Task: estimate the ML-r2SCAN+rVV10 with HSE06 band edges result for a vacancy on the sulfur sublattice in Na4CeNp3S8 (R3m) (defect formation energy minimized over growth conditions) (remark: further charges may be stable).
Answer: defect formation energy at the valence band maximum (q = -1) 3.55 eV

Task: estimate the ML-r2SCAN+rVV10 with HSE06 band edges result for tin on the antimony site in RbSbS2 (P-1) (defect formation energy minimized over growth conditions) (remark: further charges may be stable).
Answer: defect formation energy at the valence band maximum (q = -1) 1.72 eV

Q: What does ML-r2SCAN with HSE06 band edges give for titanium on the vanadium site in V2Te2O9 (P2_1/c) (defect formation energy minimized over growth conditions) (remark: further charges may be stable)?
A: The defect formation energy at the valence band maximum (q = -1) is 2.95 eV.

Q: What does ML-r2SCAN+rVV10 with HSE06 band edges give for fluorine on the tellurium site in CdInSbTe (R3m) (defect formation energy minimized over growth conditions) (remark: further charges may be stable)?
A: The defect formation energy at the valence band maximum (q = -1) is 2.26 eV.